Na₂AgPS₄ in P2₁ by ML-r2SCAN and PBEsol+U -> total (electronic + ionic) dielectric constant 9.5
RbVF₃ in P6₃/mmc by ML-r2SCAN and HSE06 -> total (electronic + ionic) dielectric constant 6.18
InAlCl6 in R-3 by ML-r2SCAN meta-GGA -> total (electronic + ionic) dielectric constant 6.25
inverse perovskite barium lithium fluoride by ML-r2SCAN meta-GGA -> total (electronic + ionic) dielectric constant 13.0
Ga₂SeS₂ in I4₁md by ML-r2SCAN and r2SCAN+rVV10 -> total (electronic + ionic) dielectric constant 7.6
gamma-tristrontium tungstate by ML-r2SCAN+U, with HSE06's ε∞ -> total (electronic + ionic) dielectric constant 17.7
U₃In₂Re₃O₂₀ in Pc by ML-r2SCAN+U and HSE06 -> total (electronic + ionic) dielectric constant 14.3
SrCaSc3Cu3S8 in Fd-3m by ML-r2SCAN meta-GGA -> total (electronic + ionic) dielectric constant 18.0